Estimates for ideal, clean interfaces

- beryllium (0001)/rutile-structured germanium dioxide (100) interface: ML-estimated r²SCAN+rVV10 (remark: this method failed a lab check: a work of adhesion's change between two substrates) interfacial work of separation 1.01 J m-2
- cubic YZn (100) covered by hexagonal close-packed lutetium (0001): ML-estimated r²SCAN+rVV10 interfacial work of separation 2.72 J m-2
- trigonal tin diselenide (0001) covered by CsCl-type PrMg (100): ML-estimated r²SCAN+rVV10 (remark: this method failed a lab check: work of separation) interfacial work of separation 3.26 J m-2
- tetragonal thorium oxyselenide (001) covered by 3C-Ag (110): ML-estimated r²SCAN+rVV10 (remark: this method failed a lab check: work of separation) interfacial work of separation 0.86 J m-2
- cubic iridium (111) covered by cubic ScPt (111): ML-estimated r²SCAN+rVV10 interfacial work of separation 3.91 J m-2
- tetragonal calcium molybdate (001) covered by cubic zirconium dodecaboride (100): ML-estimated r²SCAN+rVV10 (remark: this method failed a lab check: work of separation) interfacial work of separation 1.51 J m-2
- cubic germanium (110) covered by orthorhombic ZrPtGe (001): ML-estimated r²SCAN+rVV10 (remark: this method failed a lab check: work of separation) interfacial work of separation 2.29 J m-2
- orthorhombic Cs2P3 (111) covered by CdI2-type palladium ditelluride (0001): ML-estimated r²SCAN+rVV10 (remark: this method failed a lab check: work of separation) interfacial work of separation 0.43 J m-2
- R32 Ni3S2(10-11) on P42/mnm V8N(100): ML-estimated r²SCAN+rVV10 interfacial work of separation 4.05 J m-2
- cubic carbon (100) covered by hexagonal technetium (0001): ML-estimated r²SCAN+rVV10 (remark: this method failed a lab check: work of separation) interfacial work of separation 5.37 J m-2
- antifluorite beryllium carbide (111) covered by chalcopyrite CaGeN2 (101): ML-estimated r²SCAN+rVV10 interfacial work of separation 1.14 J m-2
- cubic aluminum phosphide (111)A covered by orthorhombic silver copper sulfide (100): ML-estimated r²SCAN+rVV10 interfacial work of separation 1.17 J m-2
- P3121 IrGe4(10-10) on Pnma Nb2C(201): ML-estimated r²SCAN+rVV10 interfacial work of separation 3.57 J m-2
- osmium (0001)/Ti-terminated calcium titanate (010) interface: ML-estimated r²SCAN+rVV10 (remark: this method failed a lab check: a work of adhesion's change between two substrates) interfacial work of separation 1.67 J m-2
- rhombohedral yttrium oxyfluoride (01-12) covered by titanium disilicide (010) [Cmcm]: ML-estimated r²SCAN+rVV10 (remark: this method failed a lab check: work of separation) interfacial work of separation 1.15 J m-2
- cubic cesium hexachloroplumbate(IV) (111) covered by trigonal magnesium bromide (0001): ML-estimated r²SCAN+rVV10 interfacial work of separation 0.2 J m-2